Ta<sub>2</sub>MgZnBa<sub>2</sub>O<sub>9</sub> in #2 was studied in ML-HSE, where its estimated E<sub>g</sub> equals 5.22 eV.

Within ML-HSE, IrPbNaO<sub>5</sub> in #14 is found to have an estimated E<sub>g</sub> of 1.11 eV.

Rb2AgGaAs2 in Ibam was studied in ML-DD-r2SCANH with spin-orbit coupling, where its estimated E<sub>g</sub> equals 1.05 eV.

Within ML-HSE, SnCa<sub>3</sub>I<sub>2</sub> in #12 is found to have an estimated E<sub>g</sub> of 0.84 eV.

Within ML-HSE, Ca2ZrP4IrO16 in P21/c is found to have an estimated E<sub>g</sub> of 2.00 eV.

AgC<sub>12</sub>P<sub>2</sub>H<sub>8</sub>Cl in #5 was studied in ML-HSE, where its estimated E<sub>g</sub> equals 3.24 eV.

Gd<sub>6</sub>CO<sub>2</sub>N<sub>2</sub> in #12 was studied in ML-HSE, where its estimated E<sub>g</sub> equals 0.00 eV.

VLa<sub>3</sub>O<sub>7</sub> in #173 was studied in ML-HSE, where its estimated E<sub>g</sub> equals 4.18 eV.

ScBS<sub>2</sub>Se in #36 was studied in ML-HSE, where its estimated E<sub>g</sub> equals 2.08 eV.

Within ML-HSE, Au<sub>2</sub>Ag<sub>13</sub>Tl<sub>2</sub>Ba<sub>13</sub> in #191 is found to have an estimated E<sub>g</sub> of 0.00 eV.

NiMo<sub>2</sub>As<sub>3</sub>O<sub>12</sub> in #2 was studied in ML-HSE, where its estimated E<sub>g</sub> equals 1.87 eV.

Within ML-HSE, WLa<sub>2</sub>O<sub>6</sub> in #162 is found to have an estimated E<sub>g</sub> of 4.44 eV.

Y<sub>12</sub>Si<sub>5</sub>S<sub>28</sub> in #1 was studied in ML-GW (G0W0 from HSE06), where its estimated E<sub>g</sub> equals 3.36 eV.

Within ML-HSE, AuTcTaHfO<sub>8</sub> in #194 is found to have an estimated E<sub>g</sub> of 1.99 eV.

Within ML-HSE, Cu(NH3)5F2·NH3 in P21 is found to have an estimated E<sub>g</sub> of 4.10 eV.

Within ML-G0W0 with spin-orbit coupling, Ba<sub>3</sub>S<sub>5</sub>H<sub>4</sub> in #83 is found to have an estimated E<sub>g</sub> of 4.67 eV.

Within ML-HSE, Mg<sub>2</sub>P<sub>2</sub>O<sub>7</sub> in #43 is found to have an estimated E<sub>g</sub> of 7.42 eV.

Be<sub>4</sub>ZnSe<sub>5</sub> in #82 was studied in ML-HSE, where its estimated E<sub>g</sub> equals 3.69 eV.

Within ML-HSEsol, Zn<sub>35</sub>OTe<sub>27</sub>Se<sub>7</sub> in #1 is found to have an estimated E<sub>g</sub> of 1.64 eV.

In<sub>2</sub>Au<sub>2</sub>Se<sub>3</sub>S in #5 was studied in ML-HSE, where its estimated E<sub>g</sub> equals 2.00 eV.

Within ML-HSE, SnH<sub>12</sub>C<sub>3</sub>Cl<sub>16</sub>O<sub>6</sub> in #46 is found to have an estimated E<sub>g</sub> of 4.11 eV.

Al<sub>4</sub>Sr<sub>3</sub>Ba<sub>3</sub>As<sub>8</sub> in #2 was studied in ML-HSE, where its estimated E<sub>g</sub> equals 1.56 eV.

C8H18F6O6P2S2 in R-3m was studied in ML-DD-r2SCANH with spin-orbit coupling, where its estimated E<sub>g</sub> equals 9.77 eV.

Within ML-GW (G0W0 from r2SCAN), CuOCN in #160 is found to have an estimated E<sub>g</sub> of 3.65 eV.

Within ML-HSE, Pb<sub>2</sub>Tl<sub>3</sub>PaSe<sub>3</sub>S<sub>3</sub> in #88 is found to have an estimated E<sub>g</sub> of 1.68 eV.

Within ML-HSE, Tl<sub>3</sub>Al<sub>2</sub>UFr<sub>2</sub>As<sub>6</sub>Se<sub>3</sub> in #12 is found to have an estimated E<sub>g</sub> of 1.07 eV.

RuRb<sub>2</sub>O<sub>4</sub> in #62 was studied in ML-evGW0, where its estimated E<sub>g</sub> equals 4.00 eV.

ZnBa<sub>3</sub>Cl<sub>7</sub> in #8 was studied in ML-HSE, where its estimated E<sub>g</sub> equals 1.90 eV.

La<sub>3</sub>Ca<sub>2</sub>SrAs<sub>6</sub>O<sub>18</sub> in #63 was studied in ML-HSE, where its estimated E<sub>g</sub> equals 0.00 eV.

Cs<sub>4</sub>Sr<sub>4</sub>As<sub>3</sub>O<sub>12</sub>B in #146 was studied in ML-DD-r2SCANH with spin-orbit coupling, where its estimated E<sub>g</sub> equals 6.54 eV.

NiY2O4 in Imma was studied in ML-HSE, where its estimated E<sub>g</sub> equals 4.01 eV.

SnNiBr<sub>4</sub> in #10 was studied in ML-HSE, where its estimated E<sub>g</sub> equals 2.36 eV.